Estimated by a model fitted to DFT

* P4/mmm PdHg(110) on F-43m AlSb(111)B: surrogate r²SCAN+rVV10 (remark: this method failed a lab check: work of separation) work of separation 1.4 J m⁻²
* AgAlO₂(10-10) with a PdSe₂(001) overlayer: surrogate r²SCAN+rVV10 work of separation 0.4 J m⁻²
* film of Co(0001) on LaAlO₃(11−20): surrogate r²SCAN+rVV10 (remark: this method failed a lab check: a work of adhesion's change between two substrates) work of separation 1.4 J m⁻²
* CdTe(100) with a KO(110) overlayer: surrogate r²SCAN+rVV10 work of separation 0.6 J m⁻²